These calculated values have been blurred a little, so none is exact.

The entry for Si0.5Ge0.5 contacted by amorphous Ti0.33(Si,Ge)0.67 (sample 1) with Sb in place of Ge at site 3 of plane 2 (neighboring atoms: 1 Ge, 3 Si) records the approximate r2SCAN (VASP, relaxed) segregation energy with respect to a bulk site as -0.35 eV.
With approximate HSE06 + SOC, the segregation energy with respect to a bulk site for the tin impurity occupying silicon site 1 in plane 2, surrounded by 4 Si, at an amorphous Pt0.50Si0.50 contact on silicon (sample 2) is -0.17 eV.
Turning to Al for Si in plane 2 (site 4, with 2 Ti and 4 Si as neighbours) at a contact of amorphous Ti0.50Si0.50 on Si, sample 9, the approximate HSE06 + SOC segregation energy with respect to a bulk site amounts to -1.92 eV.
For a system consisting of the arsenic impurity occupying silicon site 1 in plane 2, surrounded by 4 Si, at an amorphous Mo0.33Si0.67 contact on silicon (sample 4), the approximate HSE06 + SOC segregation energy with respect to a bulk site is about -1.03 eV.
For reference, the approximate HSE06 + SOC segregation energy with respect to a bulk site for As substituting for Ge in plane 3 of the Si0.5Ge0.5/amorphous Ni0.50(Si,Ge)0.50 interface (site 4, coordinated by 4 Si, sample 2) is about -0.9 eV.
With the approximate r2SCAN (VASP, relaxed) functional, the segregation energy with respect to a bulk site for the As_Si defect coordinated to 1 Ti and 4 Si at site 2 in plane 2 of Si/a-Ti0.50Si0.50 junction sample 26 works out to -0.42 eV.
For Si0.5Ge0.5 contacted by amorphous Ti0.33(Si,Ge)0.67 (sample 3) with In in place of Ge at site 4 of plane 2 (neighboring atoms: 2 Ge, 2 Si), the segregation energy with respect to a bulk site expected from approximate r2SCAN (Ansatz, unrelaxed, spin orbit: False) is about -0.40 eV.
The approximate r2SCAN (VASP, relaxed) result for the segregation energy with respect to a bulk site of Ga for Ge in plane 4 (site 3, with 1 Ge and 3 Si as neighbours) at a contact of amorphous Ti0.50(Si,Ge)0.50 on Si0.5Ge0.5, sample 2 is about -0.3 eV.
With the approximate r2SCAN (VASP, relaxed, k points: 4, spin orbit: False) functional, the segregation energy with respect to a bulk site for Sn substituting for Si on the film side of the interface between Si and amorphous Ti0.62Si0.38 (sample 2, site 8, coordinated by 8 Ti and 1 Si) works out to about 0.64 eV.
The value we adopt for the approximate HSE06 + SOC segregation energy with respect to a bulk site of P for Si in plane 4 (site 1, with 4 Si as neighbours) at a contact of amorphous Ti0.50Si0.50 on Si, sample 14 is about -0.4 eV.
Note on the B_Si defect coordinated to 1 Hf and 3 Si at site 2 in plane 1 of Si/a-Hf0.50Si0.50 junction sample 4: segregation energy with respect to a bulk site with approximate r2SCAN (Ansatz, unrelaxed, spin orbit: False) is about -0.74 eV.
Note on Ga substituting for Si on the film side of the interface between Si and amorphous Ti0.50Si0.50 (sample 15, site 7, coordinated by 7 Ti and 1 Si): segregation energy with respect to a bulk site with approximate r2SCAN (VASP, relaxed) is about -0.96 eV.
At the approximate r2SCAN (VASP, relaxed) level, the segregation energy with respect to a bulk site for the S_Si defect coordinated to 2 Ti and 4 Si at site 4 in plane 2 of Si/a-Ti0.50Si0.50 junction sample 6 is -1.04 eV.
Checked the approximate r2SCAN (VASP, unrelaxed, k points: 4) segregation energy with respect to a bulk site for the As_Si defect coordinated to 1 Ti and 4 Si at site 2 in plane 2 of Si/a-Ti0.50Si0.50 junction sample 26 and got -0.25 eV.
The approximate HSE06 (VASP, unrelaxed) data give the segregation energy with respect to a bulk site for Ga_Ge on the film side of the a-Ti0.62(Si,Ge)0.38/Si0.5Ge0.5 interface (site 6, coordinated by 7 Ti and 2 Si, sample 4) as about -0.06 eV.
The table lists the approximate HSE06 + SOC segregation energy with respect to a bulk site for Sn for Si in plane 1 (site 1, with 3 Ti and 3 Si as neighbours) at a contact of amorphous Ti0.50Si0.50 on Si, sample 7 as about -0.41 eV.
